MgS/Al0.6875Ga0.3125As on InP(001) was studied in ML-HSE06 with spin–orbit coupling (remark: this method failed a lab check), where its electron barrier from the first layer into the second equals -0.3 eV.
Within ML-r²SCAN+rVV10, amorphous Sb41As34Sn7Te18 (remark: a learned potential made the glass) is found to have a Young's modulus of 31 GPa.
Within ML-DFT (r2SCAN), Ca4GaBP2N8 (I-4) (temperature: 300) is found to have a mean lattice thermal conductivity with one isotope of each element at 300 K by the Boltzmann equation in r2SCAN of 5 W/(m K).
Within ML-DFT (r2SCAN), tetragonal Mn5Cr3NiGe5Pd4 (P4, no. 75) is found to have a plasma frequency of 3.0 eV.
In and Ir on each other's sites in Ba4IrIn (C2/c) (charge: 0) was studied in ML-DFT (r2SCAN), where its energy to exchange two nearby atoms equals 1.1 eV.
rhombohedral AlNbZr5N4O8 (R-3, no. 148) was studied in ML-DFT (r2SCAN), where its mean linear thermal expansion at 300 K equals 7 ppm/K.
Within ML-r²SCAN+rVV10, trigonal Bi2K2Rb3Cs (P3m1, no. 156) is found to have a shear modulus of 6 GPa.
Al2SiO5 (101) (andalusite type) covered by Cu (001) was studied in ML-r²SCAN+rVV10 (remark: this method failed a lab check), where its work of separation equals 0.8 J/m².
orthorhombic Sc2Mg3Si3O12 (Pnma, no. 62) was studied in ML-DFT (r2SCAN), where its estimated band gap equals 5.4 eV.
Within ML-r²SCAN with hybrid band edges, a-Hf0.8Al0.2O1.9 on top of 1L WS2 (remark: a learned potential made the glass; this method failed a lab check) is found to have an electron barrier of 1.9 eV.
Li at an interstitial site (Li_i) in rhombohedral MoBi6O12 (R-3, no. 148) was studied in an ML model of the study of a defect (r²SCAN, against HSE06's band edges) (remark: further charges may be stable), where its defect's formation energy in mid-gap, under the growth that favours it equals 0.2 eV.
zinc in hexagonal close-packed cobalt at 800 K was studied in ML-DFT (r2SCAN), where its free energy of segregation to grain boundaries equals -0.1 eV.
Within ML-r²SCAN+rVV10 with HSE06 band edges, Cmc21 Bi2SiO5(100) on P4/nmm LaSF(001) is found to have a valence offset (film less substrate) of -1.0 eV.
Na3LiAgF5 (Cmc21) was studied in ML-hybrid DFT (HSE06), where its electronic permittivity equals 2.1.
Within ML-hybrid DFT (HSE06), Fe on Sc's site in La3ScO6 (Cmc21) (remark: further charges may be stable) is found to have a transition level above valence band (0/-1) of 3.5 eV.
Within an ML model of a dielectric-dependent hybrid with spin–orbit coupling, the interface of BaHf0.5Ti0.5O3 with SrSnO3, (001) orientation, at the in-plane lattice constant of BaHf0.5Ti0.5O3 (remark: this method failed a lab check) is found to have an electron barrier from the first layer into the second of -0.7 eV.
Within ML-r²SCAN+rVV10 on a learned potential's paths, O vacancy migration in tetragonal Bi2OSe2 (P4/nmm, no. 129) (ion charge: -2, path: the easiest) is found to have a migration barrier of 0.4 eV.
Within ML-r²SCAN with HSE06's shift, amorphous Ta85Sc15 oxide (remark: a learned potential made the glass; this method failed a lab check) is found to have an estimated Tauc gap of 4.7 eV.
Within ML-r²SCAN+rVV10, amorphous Sn0.81Si0.12B0.07O0.86N0.73 (remark: a learned potential made the glass) is found to have a density of 5.9 g/cm³.
amorphous SiO2-Al2O3-Y2O3-TiO2 (molar ratio 79.8:8.4:3.9:7.9) was studied in ML-r²SCAN+rVV10 (remark: a learned potential made the glass), where its Young's modulus equals 71 GPa.
A neutral vacancy on the Te sublattice (V_Te) in monoclinic Ir3Ge2Te (P21/m, no. 11) (Te-rich regime) was studied in ML-r²SCAN+rVV10, where its defect formation energy equals 2.5 eV.
Within ML-HSE06 with spin–orbit coupling, In0.875Ga0.125As0.4375P0.5625/In0.8125Ga0.1875As on InP(001) (remark: this method failed a lab check) is found to have a hole barrier from the first layer into the second of -0.3 eV.
Within ML-r²SCAN+U, trigonal CrCoCuF6 (P-31c, no. 163) is found to have a hole mass of 13 m_e.
the interface of GaAsSb (Sb fraction 0.5625) with AlGaSb (Al fraction 0.5), (001) orientation, at the in-plane lattice constant of In0.375Al0.625As was studied in ML-HSE06 with spin–orbit coupling (remark: this method failed a lab check), where its hole barrier from the first layer into the second equals -0.2 eV.
Within ML-DFT (r2SCAN), a neutral vacancy on the Y sublattice (V_Y) in rhombohedral YSi8Ni2Sb6Te3 (R-3m, no. 166) (Y-rich regime) is found to have a defect formation energy of 4.3 eV.
Within ML-HSE06, on the structure from r²SCAN+rVV10, rhombohedral WAu3SbTe3 (R3m, no. 160) is found to have an electronic permittivity in HSE06 of 13.
amorphous Sm0.8Sc0.2O1.5 on Ge was studied in ML-r²SCAN with hybrid band edges, after melting in r²SCAN (remark: this method failed a lab check; 4f levels left out), where its electron barrier equals 2.5 eV.
trigonal TiCuS2(01-12) (P3m1, no. 156) was studied in ML-RPBE, where its adsorption energy of OH by RPBE equals -0.5 eV.
Within ML-DFT (r2SCAN), orthorhombic AgGeS(201) (Pnma, no. 62) is found to have a work function of 4.9 eV.
tetragonal HfBe4N4 (I4/m, no. 87) was studied in ML-DFT (r2SCAN), where its estimated band gap equals 1.4 eV.
monoclinic UAg2O2F4 (C2/m, no. 12) was studied in ML-DFT (r2SCAN), where its hole mass equals 6 m_e.
Within ML-r²SCAN+rVV10, amorphous Si49Hf46Fe5 oxynitride with 50% N (remark: a learned potential made the glass) is found to have a Young's modulus of 151 GPa.